Predictions of a model fitted to DFT for real and hypothetical materials:

ML-DFT (r2SCAN) run on rhombohedral Ba2Pd3Ag (R-3m) finished: shear modulus μ = 23 GPa
ML-r2SCAN+rVV10 run on Sn24Hg2Te21S5 (R3m) finished: shear modulus μ = 19 GPa
ML-DFT (r2SCAN) run on hexagonal Sr2Au3Ga6 (P-62m) finished: shear modulus μ = 26 GPa
ML-DFT (r2SCAN) run on monoclinic Ge2WO5 (P21/c) finished: shear modulus μ = 12 GPa
ML-r2SCAN+rVV10 run on monoclinic La2In2Ge3 (C2/m) finished: shear modulus μ = 33 GPa
ML-DFT (r2SCAN) run on monoclinic ScZr7TiN11 (Cm) finished: shear modulus μ = 125 GPa
ML-DFT (r2SCAN) run on HgCd3Te4 (P-43m) finished: shear modulus μ = 14 GPa
ML-DFT (r2SCAN) run on orthorhombic Rh6InGa5 (Immm) finished: shear modulus μ = 75 GPa
ML-DFT (r2SCAN) run on tetragonal CuAlGeSiP4 (I-4) finished: shear modulus μ = 60 GPa
ML-DFT (r2SCAN) run on orthorhombic CaScNi2Fe4 (Amm2) finished: shear modulus μ = 49 GPa
ML-DFT (r2SCAN) run on Ba2Ti3O8 (C2/m) finished: shear modulus μ = 41 GPa
ML-r2SCAN+U run on cubic Fr2NaMoCl6 (Fm-3m) finished: shear modulus μ = 13 GPa